Machine-learning estimates, not calculations

fcc Co(100) grown on cubic Mg2Sn(111) | ML-r2SCAN+rVV10 (remark: this method failed a lab check: work of separation) | work of separation 1.87 J/m²
Pnma TiSi(110) on P-3m1 La2O3(01-11) | ML-r2SCAN+rVV10 (remark: this method failed a lab check: work of separation) | work of separation 1.35 J/m²
tetragonal Ba2ZnN2(101) grown on orthorhombic Ag2GeS3(100) | ML-r2SCAN+rVV10 | work of separation 0.96 J/m²
monoclinic Zn3Mo2O9(10-2) grown on tetragonal ZnP2(001) | ML-r2SCAN+rVV10 | work of separation 0.56 J/m²
rutile-structured IrO2(101)/W(110) interface | ML-r2SCAN+rVV10 (remark: this method has passed no lab check, and failed one on pairs that react) | work of separation 5.03 J/m²
Pm-3m MgAg(110) on Fm-3m LaBi(100) | ML-r2SCAN+rVV10 | work of separation 1.21 J/m²
P63/mmc Al5C3N(0001) on R-3m Ca2PI(0001) | ML-r2SCAN+rVV10 | work of separation 0.21 J/m²
P4/mmm MnPt(110) on Fm-3m HoS(100) | ML-r2SCAN+rVV10 | work of separation 1.99 J/m²
fcc Cu(110) grown on fcc Ni(111) | ML-r2SCAN+rVV10 | work of separation 3.38 J/m²
tetragonal Hf3Ge(100) grown on cubic LiCl(100) | ML-r2SCAN+rVV10 (remark: this method failed a lab check: work of separation) | work of separation 0.71 J/m²
C2/c BiO2(111) on Fd-3m Si(111) | ML-r2SCAN+rVV10 | work of separation 4.94 J/m²
P6/mmm La10Si8O3(10-10) on I4/mmm In(110) | ML-r2SCAN+rVV10 | work of separation 1.58 J/m²